# Predictions of a model fitted to DFT (not simulated directly)

When NaGd2Se3 [No. 12] is calculated with ML-r²SCAN, the interband imaginary permittivity ε″ at 0.5 eV is 3.87.